Within ML-r2SCAN and HSE06, monoclinic HBa$_3$IrO$_6$ (#15) is found to have a total intensity of the IR-active modes of 9605 km/mol.
monoclinic CuCrAl$_4$Se$_8$ (#5) was studied in ML-DFT (r2SCAN), where its largest shear component of the piezoelectric strain tensor equals 3.26 pC/N.